Zr3U3Al2InC6 (C2/m) by ML-r2SCAN meta-GGA => elastic stiffness constant C33 226 GPa
WTi8 (I4/mmm, no. 139) by ML-r2SCAN meta-GGA => reflectivity at the dip wavelength 48.0 %
Ti2In (I4/mmm, no. 139) by ML-r2SCAN meta-GGA => ρ_calc 6.29 g/cm^3
Y4PdAl (F-43m, no. 216), neutral Pd-site vacancy, Pd-rich chemical potentials by ML-r2SCAN meta-GGA => ΔE_f without atomic relaxation 2.65 eV
YZnPO (P4/nmm), Zn on P's site, in the growth that favours it most by ML-r2SCAN with HSE06 band edges (remark: further charges may be stable) => formation energy at the VBM for charge state 0 2.24 eV
La2AgZn3Al4 (P-4m2) by ML-r2SCAN meta-GGA => absorption cross section per unit volume of a small sphere in water from 700 to 1350 nm 5.76 μm²/μm³
Ba2Ti2NbFe8Ni8 (P4/m, no. 83) by ML-r2SCAN meta-GGA => imaginary part of the dielectric constant due to interband transitions at 1.5 eV 30.6
NaAg2F4 (Fddd, no. 70) by ML-r2SCAN meta-GGA => ρ_calc 5.17 g/cm^3
Fe3Cu12Al (P4/mmm, no. 123) by ML-r2SCAN meta-GGA => magnetization 0.112 T
Sr7Zr(RhO3)6 (R-3, no. 148) by ML-r2SCAN meta-GGA => mean LO phonon frequency ω_LO 44.7 meV
Sm3ThN4 (P3, no. 143) by ML-r2SCAN meta-GGA => transverse speed of sound 3.11 km/s
Sc6V3Mo2WO18 (P1, no. 1) by ML-PBEsol+U => largest piezoelectric energy harvesting (PEH) figure of merit 1.54 GPa